Calculated results with some random noise added

The first-neighbour pair formed by the Ga vacancy and Mn substituting for Ga in wurtzite GaN in P63mc was studied in approximate HSE06, where its transition level above valence band (+1/0) equals 0.79 eV. A vacancy of C next to a vacancy of C in 3C-SiC in F-43m was studied in approximate HSE06, where its transition level above valence band (+3/+2) equals 0.33 eV. The Sc_Hf substitutional defect with La substituting for Hf as its nearest neighbour in polar orthorhombic HfO2 was studied in approximate HSE06 (remark: the host may rearrange around La_Hf–Sc_Hf(+1); the host may rearrange around La_Hf–Sc_Hf(0)), where its (+1/0) level measured from the valence band maximum equals 0.5 eV. A vacancy left by a missing Si atom paired with one Zn atom in place of a host Si atom at nearest-neighbour distance in silicon was studied in approximate HSE06, where its ε(0/-1) referenced to the valence band edge equals 1.05 eV. Within approximate HSE06, Mg on Si's site in β-Si3N4 is found to have a 0/-1 level relative to the VBM of 0.19 eV. The Al_Mg-V_Mg pair in MgO in Fm-3m was studied in approximate HSE06, where its E(+2/+1) − E_VBM equals -0.03 eV. Within approximate HSE06, the Ti_Al-Y_Al complex in wurtzite AlN is found to have a transition level for +1/0 relative to the VBM of 4.15 eV. Within approximate HSE06, a complex of Ga substituting for Hf and a W atom occupying a Hf site in HfZrO4 in Pc (an ordered alloy) (remark: a level of Ga_Hf–W_Hf may be missing) is found to have a transition level for 0/-1 relative to the VBM of 4.23 eV. Within approximate HSE06, a carbon atom occupying a boron site beside substitutional carbon on the boron sublattice in bulk hexagonal BN is found to have an energy of the +1/0 transition above the valence band top of 4.04 eV. Within approximate HSE06, a Re atom occupying a W site in bulk 2H-WS2 (remark: the donor level of Re_W is probably too deep) is found to have an energy of the +1/0 transition above the valence band top of 1.1 eV.